HoTl (100) [Pm-3m]/MgAs4 (101) [P4_12_12] interface | ML-r²SCAN+rVV10 (remark: this method failed a lab check) | separation work: 2.71 J/m²
I4/mcm Hf2Si(101) on C2/m NbAs2(001) | ML-r²SCAN+rVV10 (remark: this method failed a lab check) | separation work: 3.56 J/m²
Pb2O3 (100) [P2_1/c]/NaCl (100) [Fm-3m] interface | ML-r²SCAN+rVV10 (remark: this method failed a lab check) | separation work: 0.34 J/m²
Fd-3m Pd13Te3(111) on Pmmn Cu3Al(021), fit 3 | ML-r²SCAN+rVV10 (remark: this method failed a lab check) | separation work: 3.40 J/m²
YB12 (111) [Fm-3m]/La2SiO5 (10-1) [P2_1/c] interface | ML-r²SCAN+rVV10 (remark: this method failed a lab check) | separation work: 1.34 J/m²
YN (100) [Fm-3m]/Tb (10-11) [P6_3/mmc] interface | ML-r²SCAN+rVV10 (remark: this method failed a lab check) | separation work: 1.82 J/m²
CaIn2P2 (0001) [P6_3/mmc]/SrS (100) [Fm-3m] interface | ML-r²SCAN+rVV10 (remark: this method failed a lab check) | separation work: 0.70 J/m²
AgAlS2 (110) [I-42d]/BaTiO3 (11-20) [R3m] interface | ML-r²SCAN+rVV10 (remark: this method failed a lab check) | separation work: 1.39 J/m²
I4/mmm ZrH2(112) on P42/mnm NiF2(110), fit 2 | ML-r²SCAN+rVV10 (remark: this method failed a lab check) | separation work: 1.55 J/m²
Sr3V2O8 (0001) [R-3m]/BaSnO3 (110) [Pm-3m] interface, lattice match 2 | ML-r²SCAN+rVV10 (remark: this method failed a lab check) | separation work: 0.82 J/m²
Fm-3m Cs2PtCl6(111) on Cmcm SnSe(010) | ML-r²SCAN+rVV10 (remark: this method failed a lab check) | separation work: 0.26 J/m²
Ta (110) [Im-3m]/BaTiO3 (010) [Amm2] interface, lattice match 2 | ML-r²SCAN+rVV10 (remark: this method failed a lab check) | separation work: 2.18 J/m²
La (0001) [P6_3/mmc]/Ca3WO6 (001) [P2_1/c] interface | ML-r²SCAN+rVV10 (remark: this method failed a lab check) | separation work: 1.88 J/m²
I41/a BaAu2O4(112) on R-3m Ba3Nb2O8(0001) | ML-r²SCAN+rVV10 (remark: this method failed a lab check) | separation work: 1.31 J/m²
HoN (100) [Fm-3m]/TiO2 (110) [P4_2/mnm] interface | ML-r²SCAN+rVV10 (remark: this method failed a lab check) | separation work: 0.90 J/m²
Pm-3m TmIn3(100) on P41212 TeO2(101) | ML-r²SCAN+rVV10 (remark: this method failed a lab check) | separation work: 2.56 J/m²